- NiAlIrO6 (space group P-31c), (10-10) surface: ML-DFT (r2SCAN) work function Φ 6.34 eV
- C<sub>6</sub>H<sub>5</sub>N<sub>5</sub>(001) slab (space group Cc), from the bulk band edges: ML-DFT (r2SCAN) E<sub>vac</sub> − E<sub>VBM</sub> 6.09 eV
- CIrLaN (space group P4/nmm): ML-hybrid DFT (HSE06) predicted E<sub>gap</sub> 0.00 eV
- ZnTiO<sub>3</sub> (zinc metatitanate) (space group R3c), aluminum substituting for titanium: an ML model of the study of a defect (r²SCAN, against HSE06's band edges) (remark: further charges may be stable) ΔH<sub>f</sub> of the defect at E<sub>F</sub> = E<sub>VBM</sub> + E<sub>g</sub>/2 in its most favorable growth limit 0.30 eV
- Mg<sub>5</sub>O<sub>6</sub>Zn (space group C2/m): ML-hybrid DFT (HSE06) predicted E<sub>gap</sub> 5.62 eV
- cubic Nb(110)/tetragonal Nb<sub>21</sub>S<sub>8</sub>(110): ML-r²SCAN+rVV10 (remark: this method failed a lab check) work per unit area to separate the interface into two free surfaces 4.02 J m-2
- InLiSr<sub>3</sub>(112) slab (space group Cmcm): ML-r²SCAN+rVV10 work function Φ 2.75 eV
- Ag<sub>11</sub>MgZr<sub>4</sub> (space group I4/mmm): ML-DFT (r2SCAN) shear modulus of elasticity 35.3 GPa